Estimates from a network trained on simulations for real and hypothetical materials

[ML-DFT (r2SCAN)] Sc2ThN2 (C2221), Sc and Th on each other's sites, charge: 0: energy required to interchange two atoms on nearby lattice sites = 0.3 eV
[ML-r2SCAN+rVV10] amorphous Ni75Nb25 oxide (remark: a learned potential made the glass): mass density = 5.4 g/cm³
[ML-DFT (r2SCAN)] Li3NiGa (R3m): compression modulus = 45 GPa
[ML-hybrid DFT (HSE06)] Sc2Zr2O7 (C2/m), N on O's site (remark: further charges may be stable): (0/1-) acceptor level above the valence band = 2.2 eV
[ML-DFT (r2SCAN)] ZrRhZnAl (F-43m): compression modulus = 154 GPa
[ML-r2SCAN+rVV10] a-Ge0.12Te0.6Se0.24S0.04 (remark: a learned potential made the glass): energy of formation = 0.0 eV per atom
[ML-DFT (r2SCAN)] AlPb–Al2O3 interface, with 7 interfacial O atoms per nm² (remark: a learned potential made the glass): unrelaxed work of separation = 2.8 J m⁻²
[ML-DFT (r2SCAN)] Mn8NbV3Ga2Co6 (P4/mmm): formation energy = -0.2 eV per atom